Machine-learning estimates for materials that may not exist (not calculations).

We ran ML-r²SCAN on Nb2Tc4Ge3Mo2C4 (space group C2/c) and found that its intraband plasma frequency is 3.0 eV. When crystalline W3Os on amorphous ZrO2 with 2 O/nm² between them is calculated with ML-r²SCAN (remark: a learned potential made the glass), the W_sep (unrelaxed) is 3.4 J/m². We ran ML-r²SCAN on rhombohedral NaLa₁₂Hf₂VO₂₄ (space group R3) and found that its formation enthalpy is -3.5 eV/atom. We ran ML-r2SCAN+rVV10 with HSE06 band edges on the Ti₂CCl₂–phosphorene monolayer interface (remark: this method failed a lab check) and found that its electron injection barrier is 0.8 eV. When monoclinic Sr₂Si₂Se₅ (space group P2₁/c) is calculated with ML-r2SCAN+rVV10, the electron effective mass m* is 0.8 m₀. We ran ML-r²SCAN on tetragonal SrYHf₂Mg₂Ti₂ (space group P4/mmm) and found that its bulk modulus K is 50 GPa. When triclinic RbZn₂VMoO₈ (space group P1̄) is calculated with ML-r²SCAN, the electron effective mass m* is 14 m₀. When trigonal NiO₂ (space group P3̄m1) (300 K) is calculated with ML-r2SCAN+U, the isotopically pure lattice thermal conductivity is 227 W/m·K. When monoclinic Li₂In₂SSe₃ (space group C2) is calculated with ML-r2SCAN+rVV10, the bulk modulus K is 36 GPa. We ran ML-r2SCAN+D3 on melt-quenched amorphous Sb₅₇S₃₇Te₆ (remark: a learned potential made the glass) and found that its ΔE_form is -0.1 eV/atom. When Li on Ba's site in BaSi2O5 (space group Pnma) is calculated with ML-r2SCAN with HSE06 band edges (remark: further charges may be stable), the acceptor ionization energy (-1/0) is 1.9 eV. We ran ML-r²SCAN on Y2ScIn3Ga12Ir3 (space group I4/mmm) and found that its intraband plasma frequency is 3.3 eV. We ran ML-HSE on tetragonal Ca₂Al₂HgGeAs₇ (space group I4̄2m) and found that its estimated band gap is 0.0 eV. When CaRhGe3 (space group Cmmm) is calculated with ML-r²SCAN, the formation enthalpy is -0.5 eV/atom. When the orthorhombic MgAuBi (0 1 0) surface (space group Pnma) is calculated with ML-r2SCAN+rVV10, the surface formation energy is 0.6 J/m². We ran ML-r²SCAN on monoclinic K₃Lu₂RhO₆ (space group C2/m) and found that its electron effective mass m* is 4 m₀. When the AlAs₀.₈₇₅Sb₀.₁₂₅/AlP heterojunction, (001) orientation, at the in-plane lattice constant of InAs is calculated with ML-HSE06 + spin-orbit coupling (remark: this method failed a lab check), the CBO (AlP relative to AlAs₀.₈₇₅Sb₀.₁₂₅) is -0.3 eV. We ran ML-r²SCAN on Si(001) with a NbMnGe overlayer and found that its specific interface energy γ_i is 1.6 J/m². We ran ML-r2SCAN with HSE06 band edges on diamond(001) with a Sn overlayer (remark: this method failed a lab check) and found that its electron injection barrier is 4.5 eV. We ran ML-r2SCAN+rVV10 on a learned potential's paths on V_Br migration in orthorhombic Zn₂(TeO₃)Br₂ (space group Pccn) (ion charge: -1, path: the easiest) and found that its migration energy barrier is 0.7 eV. When rhombohedral Sc₄RhAgIr₂ (space group R3̄m) is calculated with ML-r²SCAN, the formation enthalpy is -0.9 eV/atom. When InAs0.75P0.25/Al0.125Ga0.875Sb on InAs(110) is calculated with ML-HSE06 + spin-orbit coupling (remark: this method failed a lab check), the CBO (Al₀.₁₂₅Ga₀.₈₇₅Sb relative to InAs₀.₇₅P₀.₂₅) is 1.0 eV. When interstitial O in BaAl2O4 (space group P21/c) is calculated with ML-r²SCAN (remark: further charges may be stable), the acceptor ionization energy (-1/0) is 2.7 eV. When the O self-interstitial in orthorhombic CsCuVO₄ (space group Pna2₁) is calculated with ML-HSE (remark: further charges may be stable), the transition level ε(0/+1) measured from the VBM is 0.9 eV.